Source of all values: a machine-learned model estimating the named method's output, not calculations or measurements. Some random noise has been added.

For the segregation energy (negative when the best interface site is more stable than a site inside the semiconductor) for the Hf$_2$Cu/Si(110) heterointerface hosting substitutional Al (remark: an idealized interface), the ML-estimated r2SCAN meta-GGA value is about -1.0 eV.
ML-estimated r2SCAN meta-GGA predicts the best-site segregation energy (interface minus semiconductor interior) for the RhO$_2$ (relaxed from COD 1538934)/Si(110) interface with an extra Ru atom between lattice sites (remark: an idealized interface) to be about -2.1 eV.
For the work of separation after relaxation of Sn(100) on β-YF3-type YF$_3$(010) with Si at 0.83 monolayer coverage trapped beneath the film (remark: this method failed a lab check: a work of adhesion's change between two substrates), ML-estimated r²SCAN+rVV10 yields 0.2 J m-2.
Note that the ML-estimated HSE06 hybrid DFT binding energy (positive if they attract) (between neutral defects) for the Si(La)–Ti(i) pair in rhombohedral lanthanum aluminate is 5.4 eV.
Note that the ML-estimated r²SCAN+rVV10 work of separation (relaxed separated slabs minus the joined interface, per unit area, with the impurity on its preferred side) for Al$_3$Sc(111) on Sn-terminated 211 MAX-type Zr$_2$SnC(0001) with B at 7.1 atoms per nm² trapped beneath the film (remark: this method has passed no lab check, and failed one on pairs that react) is 1.8 J m-2.
According to ML-estimated r2SCAN meta-GGA, the relaxed work of separation for the interface between Ag(111) and ZrO$_2$(111) (baddeleyite type) containing 6.1 atoms of C per square nanometre (remark: not checked against measurements) equals 0.10 J m-2.
Method: ML-estimated HSE06 hybrid DFT; property: neutral binding energy (referenced to the two isolated neutral defects, positive if pairing is favoured); structure: substitutional Te on the Se site and a single W adatom side by side in 1L MoSe$_2$; value: 0.2 eV.
Evaluating the complex binding energy (positive if bound) for neutral defects for P on O's site next to interstitial Zn in Cu2O (Pn-3m) with ML-estimated HSE06 hybrid DFT gives 1.8 eV.
The segregation energy per dopant atom that ML-estimated r2SCAN meta-GGA assigns to an interface between Al and Ge(001) containing interstitial Cl (remark: an idealized interface) is -2.71 eV.
With the ML-estimated r2SCAN meta-GGA functional, the dopant segregation energy (best interface site relative to the semiconductor interior, negative if the interface is preferred) for the Ag_i defect at the junction of Tl and Si(001) (remark: an idealized interface) works out to -2.0 eV.
